HgZnS2 (space group P-4m2) was studied in ML-hybrid DFT (HSE06), where its electronic permittivity equals 6.34. Within ML-DFT (r2SCAN), Yb5Co4Ag14 (space group P21/c) is found to have a plasma frequency of 2.54 eV. Im-3 IrSb3(110) on R3m InGaZnO4(11-20) was studied in ML-r2SCAN+rVV10 (remark: this method failed a lab check), where its work of separation equals 1.14 J/m². FeCo2N (space group I4/mmm) was studied in ML-DFT (r2SCAN), where its predicted band gap equals 0.00 eV. Hf5Nb3 (space group R-3m) was studied in ML-PBEsol + SOC, where its phonon-limited resistivity at 300 K equals 75 μΩ cm. Within ML-DFT (r2SCAN), Os3Te6(Te2) (space group P21/c) is found to have a bulk modulus of 92 GPa. Rb2MnTe2 (space group Ibam) was studied in ML-r2SCAN+rVV10, where its electron effective mass equals 1.95 electron masses. Within ML-DFT (r2SCAN), Pt2Ge7 (space group R-3m) is found to have a formation energy of -0.09 eV per atom.